Estimated by a model fitted to DFT

4H-silicon carbide, germanium–silicon complex (GeC–SiC) by surrogate HSE06 → pairing energy (energy released on pairing) for Fermi energy at the valence band edge 0.75 eV
h-BN [P63/mmc], Ag on B's site next to Al on B's site by surrogate HSE06 (remark: shallow levels aren't counted) → acceptor level (0/1-) above E<sub>v</sub> 2.03 eV
zincblende gallium arsenide [#216], fluorine–titanium complex (FAs–TiGa) by surrogate HSE06 → pairing energy (energy released on pairing) for (F<sub>As</sub>–Ti<sub>Ga</sub>)[1+] formed from F<sub>As</sub>[1+] + Ti<sub>Ga</sub>[0] 0.83 eV
beta-Ga2O3 [C2/m], Ca on Ga's site next to La on Ga's site by ML-estimated HSE06 → pairing energy (energy released on pairing) for (Ca<sub>Ga</sub>–La<sub>Ga</sub>)[0] formed from Ca<sub>Ga</sub>[0] + La<sub>Ga</sub>[0] 0.3 eV
cubic gallium antimonide [#216], vacancy-assisted diffusion of substitutional scandium on gallium sites, zinc-blende, q = +3 by ML-r2SCAN → migration barrier 1.66 eV
hexagonal tantalum nitride [#187], vacancy-assisted diffusion of substitutional germanium on nitrogen sites, WC-type by estimated r2SCAN → migration barrier 5.27 eV
wurtzite GaN [P63mc], Cd on Ga's site next to Y on Ga's site by ML-predicted HSE06 → pairing energy (energy released on pairing) for (Cd<sub>Ga</sub>–Y<sub>Ga</sub>)[1-] formed from Cd<sub>Ga</sub>[1-] + Y<sub>Ga</sub>[0] 0.01 eV
quartz (silica) [#154], boron–hafnium complex (BSi–HfSi) by estimated HSE06 (remark: shallow levels aren't counted) → donor level (1+/0) above E<sub>v</sub> 0.33 eV
cubic magnesium oxide [#225], vacancy-assisted diffusion of substitutional bromine on oxygen sites, rock-salt, q = +1 by surrogate r2SCAN → migration barrier 4.71 eV
monoclinic zirconia [#14], migration of the aluminum interstitial, monoclinic, q = +3 by surrogate HSE06 → migration barrier 2.25 eV
monoclinic HfO2 [P21/c], vacancy of Hf next to interstitial Cr by ML-HSE06 → pairing energy (energy released on pairing) for (Va<sub>Hf</sub>–Cr<sub>i</sub>)[2+] formed from Va<sub>Hf</sub>[1-] + Cr<sub>i</sub>[3+] 4.66 eV
diamond cubic silicon, silver–palladium complex (AgSi–PdSi) by surrogate HSE06 (remark: shallow levels aren't counted) → acceptor level (0/1-) above E<sub>v</sub> 0.62 eV
A-type lanthanum oxide, copper–vacancy complex (CuLa–VO) by ML-HSE06 → pairing energy (energy released on pairing) for (Cu<sub>La</sub>–Va<sub>O</sub>)[1+] formed from Cu<sub>La</sub>[1-] + Va<sub>O</sub>[2+] 1.14 eV
zincblende Si<sub>0.5</sub>Ge<sub>0.5</sub> [#216], nitrogen–lithium complex (N<sub>Ge</sub>–Li<sub>i</sub>), chemically ordered alloy by estimated HSE06 → pairing energy (energy released on pairing) for Fermi energy at mid-gap 0.79 eV
HfSiO4 [I41/amd], vacancy of Hf next to interstitial K by ML-estimated HSE06 (remark: shallow levels aren't counted) → transition level (1-/3-) above E<sub>v</sub> 1.92 eV
wurtzite ZnO [P63mc], Hf on Zn's site next to Ti on Zn's site by surrogate HSE06 → pairing energy (energy released on pairing) for neutral pair from neutral constituents -0.85 eV
theta-alumina, titanium–potassium complex (Ti<sub>Al</sub>–K<sub>i</sub>) by estimated HSE06 (remark: shallow levels aren't counted) → double donor level (2+/1+) above E<sub>v</sub> 3.08 eV
2H-aluminum nitride, aluminum–nitrogen complex (Al<sub>i</sub>–N<sub>i</sub>) by ML-predicted HSE06 (remark: shallow levels aren't counted) → transition level (2+/0) above E<sub>v</sub> 3.65 eV
monoclinic ordered Hf<sub>0.5</sub>Zr<sub>0.5</sub>O<sub>2</sub> [#7], migration of the chromium interstitial, ordered ferroelectric, q = +6 by ML-estimated r2SCAN → migration barrier 2.25 eV
cubic cadmium telluride [#216], vacancy-assisted diffusion of substitutional beryllium on cadmium sites, zinc-blende, q = -2 by surrogate r2SCAN → migration barrier 1.59 eV
rutile titanium dioxide [#136], iron–nitrogen complex (Fe<sub>i</sub>–N<sub>i</sub>) by ML-predicted HSE06 → pairing energy (energy released on pairing) for neutral pair from neutral constituents 1.52 eV
rutile GeO2 [P42/mnm], C on O's site next to Zr on Ge's site by estimated HSE06 (remark: shallow levels aren't counted) → transition level (4+/2+) below E<sub>c</sub> 2.28 eV
wurtzite beryllium oxide [#186], hafnium–lithium complex (HfBe–LiBe) by ML-predicted HSE06 → pairing energy (energy released on pairing) for (Hf<sub>Be</sub>–Li<sub>Be</sub>)[0] formed from Hf<sub>Be</sub>[1+] + Li<sub>Be</sub>[1-] 0.88 eV
cubic zinc sulfide [#216], vacancy-assisted diffusion of substitutional fluorine on sulfur sites, zinc-blende, q = +3 by ML-r2SCAN → migration barrier 1.56 eV
cubic BAs [F-43m], C on As's site next to Ca on B's site by estimated HSE06 → pairing energy (energy released on pairing) for (C<sub>As</sub>–Ca<sub>B</sub>)[1-] formed from C<sub>As</sub>[1-] + Ca<sub>B</sub>[0] 1.11 eV
beta-silicon nitride [#176], gallium–vacancy complex (GaSi–VN) by ML-HSE06 → pairing energy (energy released on pairing) for (Ga<sub>Si</sub>–Va<sub>N</sub>)[0] formed from Ga<sub>Si</sub>[1-] + Va<sub>N</sub>[1+] 1.77 eV
diamond (carbon), beryllium–fluorine complex (BeC–FC) by ML-HSE06 → pairing energy (energy released on pairing) for neutral pair from neutral constituents 7.39 eV
zincblende indium phosphide, copper–copper complex (CuIn–CuIn) by estimated HSE06 → pairing energy (energy released on pairing) for neutral pair from neutral constituents 0.52 eV
SnO [P4/nmm], C migration by the interstitial mechanism, tetragonal, charge 0 by ML-predicted r2SCAN → migration barrier 1.36 eV
zincblende aluminum arsenide [#216], nickel–vacancy complex (NiAl–VAl) by surrogate HSE06 → pairing energy (energy released on pairing) for neutral pair from neutral constituents 0.47 eV
cubic Sc2O3 [Ia-3], C on O's site next to P on O's site by ML-HSE06 (remark: shallow levels aren't counted) → donor level (1+/0) below E<sub>c</sub> 2.11 eV
bixbyite In2O3 [Ia-3], Hf on In's site next to a vacancy of In by estimated HSE06 → pairing energy (energy released on pairing) for Fermi energy at the conduction band edge 1.51 eV